Estimated by a model fitted to DFT

{"formula": "α-quartz SiO2", "case": "V_O vacancy beside Be substituting for Si", "xc": "ML-HSE06", "remark": "shallow levels aren't counted", "0/-1 level relative to the VBM [eV]": 4.52}
{"formula": "bixbyite Y2O3", "case": "nearest-neighbour configuration of an empty O lattice site and an extra Cu atom between lattice sites", "xc": "surrogate HSE06", "remark": "shallow levels aren't counted", "position of the +4/+3 level above the VBM [eV]": 1.18}
{"formula": "InGaZnO4", "sg": "P2/m", "case": "La_In-Sr_Zn complex, an ordered alloy", "xc": "ML-HSE06", "remark": "shallow levels aren't counted", "transition level for +1/0 relative to the VBM [eV]": 0.22}
{"formula": "α-Al2O3", "case": "Ag_Al-V_Al pair", "xc": "estimated HSE06", "remark": "shallow levels aren't counted", "ε(-3/-4) above the valence band maximum [eV]": 2.67}
{"formula": "polar orthorhombic hafnium oxide", "sg": "Pca21", "case": "interstitial vanadium adjacent to a Sc dopant on a Hf site", "xc": "ML-estimated HSE06", "remark": "shallow levels aren't counted", "trap level E_t − E_v (1+/0) [eV]": 3.52}
{"formula": "cubic BN", "case": "complex of lutetium in place of one boron atom and an yttrium atom occupying a boron site", "xc": "surrogate HSE06", "remark": "shallow levels aren't counted", "location of ε(+1/0) above the valence band edge [eV]": 1.01}
{"formula": "hexagonal La2O3", "sg": "P-3m1", "case": "N-on-O substitution next to a single C atom replacing O", "xc": "surrogate HSE06", "remark": "shallow levels aren't counted", "energy of the +5/+3 transition above the valence band top [eV]": 2.54}
{"formula": "diamond cubic Si", "sg": "Fd-3m", "case": "interstitial copper beside interstitial chlorine", "xc": "estimated HSE06", "remark": "shallow levels aren't counted", "transition level above valence band (+2/+1) [eV]": 0.47}
{"formula": "hexagonal GaN", "case": "nearest-neighbor pair of interstitial gallium and rhenium replacing a gallium atom", "xc": "ML-estimated HSE06", "remark": "shallow levels aren't counted", "+4/+3 ionization level above the VBM [eV]": 0.56}
{"formula": "bixbyite In2O3", "case": "Ge on the In site paired with S replacing an O atom", "xc": "ML-estimated HSE06", "remark": "shallow levels aren't counted", "+7/+5 charge-state transition energy above the VBM [eV]": 0.41}
{"formula": "monoclinic ZrO2", "sg": "P21/c", "case": "complex of Ba at a Zr site and Nb at a Zr site", "xc": "ML-predicted HSE06", "remark": "shallow levels aren't counted", "E(+1/-1) − E_VBM [eV]": 1.43}
{"formula": "tetragonal SrTiO3", "case": "Li_Sr-Na_i complex", "xc": "ML-estimated HSE06", "remark": "shallow levels aren't counted", "(+1/0) level measured from the valence band maximum [eV]": 0.38}